Output of a DFT surrogate for known or invented materials.

pyrochlore indium germanate, hydrogen at an interstitial site by an ML model of the study of a defect (r2SCAN, against HSE06's band edges) (remark: further charges may be stable) -> energy of formation of the defect with the Fermi energy at the gap centre, in the growth limit that favours it -0.1 eV
tetragonal Al₂SbN (I4̄2d, No. 122) by ML-r2SCAN+rVV10 -> effective mass (holes) 0.5 m₀
orthorhombic silver tetrafluoroaurate (Fddd, No. 70), Ag/Au site exchange, charge: 0 by ML-r2SCAN -> close anti-site pair energy 1.6 eV
monoclinic Li₈Bi₂ZnS₁₀ (C2/m, No. 12) by ML-HSE06 -> predicted bandgap 1.7 eV
orthorhombic La₅Al₃Co₂Sb₂Pd₅Au₃ (Pmmn, No. 59) by ML-r2SCAN -> G-modulus 34 GPa
Ag2BaSiS4 (I-4), (110) surface, from the bulk band edges by ML-r2SCAN -> valence band maximum below the vacuum level 4.8 eV
(1 0 0)-oriented monoclinic Zr₇Pt₃ surface (C2/m, No. 12) by ML-r2SCAN+rVV10 -> γ_surf 2.0 J m-2
a-Co₅₃Hf₁₃P₃₄ (at.%) by ML-r2SCAN (remark: a learned potential made the glass; the modulus is about 15% above a fully relaxed glass's) -> Young's modulus (Y) 175 GPa